Q: What does ML-r2SCAN+rVV10 give for S5H2Br4P2 (P21/c)?
A: The hole effective mass m_p* is 4.9 m0.

Q: What does ML-DFT (r2SCAN) give for a neutral lithium vacancy in lithium indium oxide LiInO2 (Pnma) (Li-rich conditions)?
A: The defect formation energy is 4.76 eV.

Q: What does ML-DFT (r2SCAN) give for the Mg-Rh-Pd compound Mg5RhPd4 (P4/mmm)?
A: The shear elastic modulus is 47.0 GPa.

Q: What does ML-HSE06 with spin–orbit coupling give for a GaAs/In0.9375Ga0.0625P heterostructure, pseudomorphic on InP(001) (remark: this method failed a lab check)?
A: The valence band offset E_v(GaAs) − E_v(In0.9375Ga0.0625P) is 0.59 eV.

Q: What does ML-DFT (r2SCAN) give for the In_Zr + Zr_In antisite pair in Ag3Ga8In2AlZr2 (I4/mmm) (charge: 0)?
A: The close anti-site pair energy is 1.24 eV.

Task: estimate the ML-r2SCAN with HSE06's shift result for amorphous 57SrO-16.3Al2O3-20.9GeO2-5.8SiO2 (mol%) (remark: a learned potential made the glass; this method failed a lab check).
Answer: predicted optical band gap (Tauc) 4.87 eV

Q: What does ML-r2SCAN with HSE06 band edges give for LaIr5 on BP(001) (remark: this method failed a lab check)?
A: The Schottky barrier height for electrons is 1.18 eV.

Q: What does ML-r2SCAN+U and HSE06 give for ScV6InO18 (P-1)?
A: The high-frequency relative permittivity is 3.89.

Task: estimate the ML-DFT (r2SCAN) result for SiMgZnTi2O8 (Iba2).
Answer: hole effective mass m_p* 4.6 m0

Task: estimate the ML-DFT (r2SCAN) result for amorphous 29.5Ta2O5-56.1HfO2-14.4Nb2O5 (mol%) (remark: a learned potential made the glass).
Answer: static relative permittivity 18.7

Q: What does ML-r2SCAN+rVV10 give for the cesium lanthanum selenide CsLaSe4 (P4/nbm)?
A: The electron band mass is 0.57 m0.

Q: What does ML-r2SCAN with HSE06 band edges give for a carbon atom occupying an arsenic lattice site in ordered In0.125Ga0.875As (F-43m) (under the most favorable growth conditions for the defect) (remark: further charges may be stable)?
A: The defect formation enthalpy with the Fermi energy at midgap is 1.71 eV.

Q: What does ML-r2SCAN+rVV10 give for PbSn3Se4O16F8 (I-4)?
A: The bulk modulus K is 36.5 GPa.

Task: estimate the ML-r2SCAN+U result for Pd2Ge3O8 (C2/m).
Answer: shear elastic modulus 64 GPa

Task: estimate the ML-r2SCAN with HSE06 band edges result for a nickel atom occupying an indium lattice site in ordered In0.25Al0.75As (P-43m) (remark: further charges may be stable).
Answer: acceptor level (-/0) above E_v 0.75 eV

Task: estimate the ML-DFT (r2SCAN) result for Na4ZnGe2S6 (C2).
Answer: hole effective mass m_p* 2.24 m0